The numbers that follow are not calculations or measurements: all are machine-learned estimates of what the specified method would give. Some random noise has been added.

Modelling one S atom in an interstitial position and one Ni atom in an interstitial position on neighbouring sites in GeO2 (P42/mnm) (remark: all defects neutral) with ML-estimated HSE06, one finds that the pairwise binding energy is 2.5 eV.
For a defect pair in cuprite Cu2O with one Nb atom in an interstitial position next to a single H interstitial, the complex binding energy (sum of the two neutral formation energies minus that of the neutral pair) at the ML-estimated HSE06 level of theory is 1.5 eV.
For a pair of adjacent defects in ZrSiO4 (I41/amd) comprising interstitial Ti and P at a site normally held by O, the neutral-state binding energy at the ML-estimated HSE06 level of theory is about 5.01 eV.
In this work, the neutral-pair binding energy (positive when the pair is more stable than its separate neutral parts) for the Na interstitial directly beside Li substituting for Ce in CeO2 (Fm-3m) at the ML-estimated HSE06 level is about 4.21 eV.
The ML-estimated HSE06 result for the binding energy of Au at a site normally held by Al adjacent to interstitial H in wurtzite AlN (remark: all defects neutral) is 4.9 eV.
For monolayer MoSe2 with one Ag atom adsorbed on the sheet sitting right next to one W atom in place of a host Mo atom, ML-estimated HSE06 gives the pair stabilization energy (energy saved by combining two neutral defects into a neutral complex) as 1.3 eV.
Estimated neutral-state binding energy for a pair of adjacent defects in GeO2 (P3121) comprising the S_O substitutional defect and a single vanadium atom replacing Ge (ML-estimated HSE06): -0.41 eV.
This section concerns bulk 2H-WSe2 with interstitial Cu sitting right next to a single Pd atom replacing W, whose pair dissociation energy (energy needed to split the neutral pair into isolated neutral defects) in ML-estimated HSE06 is about 1.4 eV.
